Sample: As0.68P0.32. Known ML-estimated ionisation potential: 4.86 eV.